Estimates, from a fitted model

# ML-estimated heat of formation [eV/atom]; ML-estimated shear modulus μ [gigapascals]
Ir3Ca4O10, -2.1, 60
AuO, -0.02, 22.4
InH3, 0.33, 11.9
FeSb2Se4, -0.30, 13.8
Hg5CrO8, -0.8, 17.2
EuBrS, -2.1, 18.3
ZrGa2Se2S3, -1.2, 21.0
MoMnZn2O6, -1.9, 37.6
CdH4Ca2C6Br6O8, -1.2, 7.1
K2SeO3, -1.7, 13.2
MoBr4 (C2/m), -0.68, 8.4
Zr2B, -0.56, 73
PtSe, -0.32, 27.2
Ru0.93Ir0.07Se2, -0.56, 96
KGe4, -0.11, 25.2
TiHf2, -0.03, 48.6
Hg5Br2Se4, -0.36, 10.4
Co2BaGe (Fm-3m, no. 225), -0.27, 28.8
AlKS2, -1.6, 12.0
Sc4Sr3O9 (R-3m, no. 166), -3.6, 70
GaO3Tb (Pnma), -3.1, 94
MgNi, -0.15, 39.9
CoCr3Te6O22, -1.5, 60
Cs2SbF5, -2.7, 8.9